Surrogate-model predictions for materials that may not exist (not simulated directly)

## monoclinic SrTiO₃ (C2/m)
ML-r2SCAN results
ion-clamped dielectric constant (r²SCAN): 3.88

## monoclinic V₈Zn₆CoO₂₆ (C2)
ML-r2SCAN results
ε∞: 4.88

## monoclinic K₃FeSiPo₆W₃ (C2/c)
ML-r2SCAN results
ε∞: 11.5

## EuCaGaTaO6 (F-43m)
ML-PBE0 results
ε∞: 4.16

## monoclinic CaMg₂Al₂N₄ (Cm)
ML-r2SCAN results
ion-clamped dielectric constant (r²SCAN): 4.73

## Mn2GaCr3Se8 (R-3m)
ML-r²SCANh results
ε∞: 8.7

## cubic ordered Hg₀.₁₂₅Zn₀.₈₇₅Te (F-43m)
ML-r2SCAN results
ion-clamped dielectric constant (r²SCAN): 8.4

## trigonal BaCl₂·6H₂O (P321)
ML-HSE06 results
ε∞: 2.37

## rhombohedral Gd₂Sb₂Te₆SO₁₅ (R-3m)
ML-HSE06 results
ε∞: 4.62

## CdB2O4 (Cm)
ML-r²SCANh results
ε∞: 3.22

## monoclinic K₃GdAs₂S₈ (C2/c)
ML-HSE06 results
ε∞: 4.06

## triclinic NaAl₂SiTe₂S₃ (P-1)
ML-r²SCAN+rVV10 and HSE06 results
ε∞: 4.87

## LiHfTlGa4Po10Pt (P-1)
ML-HSE06 results
ε∞: 14.0

## rhombohedral Mg₅Zn₅SO₁₃ (R-3)
ML-r2SCAN results
ion-clamped dielectric constant (r²SCAN): 3.52

## rhombohedral LiAl₂O₄H (R-3m)
ML-HSE06 results
ε∞: 2.89

## monoclinic Si₂AlTe₃ (C2/m)
ML-r2SCAN results
ion-clamped dielectric constant (r²SCAN): 8.1

## monoclinic FeN₂F₂ (C2/m)
ML-r²SCAN and r²SCAN+rVV10 results
ε∞: 2.28

## tetragonal KYO₂ (I-42d)
ML-PBE0 results
ε∞: 2.66

## hexagonal Fr₂Na₇CrPd₃Cl₂₄ (P6₃/mmc)
ML-r²SCAN and r²SCAN+rVV10 results
ε∞: 3.37

## orthorhombic ordered Mg₀.₅Cd₀.₅S (Pna2₁)
ML-r2SCAN results
ε∞: 4.49

## orthorhombic Ba₄In₆O₁₃ (Iba2)
ML-HSE06 results
ε∞: 4.04

## Li4W3SO12 (P63mc)
ML-HSE06 results
ε∞: 3.89

## monoclinic CaYAlGeO₆ (Pm)
ML-r2SCAN results
ion-clamped dielectric constant (r²SCAN): 3.83

## triclinic CdSb₂P₄S₁₀ (P1)
ML-HSE06 results
ε∞: 6.57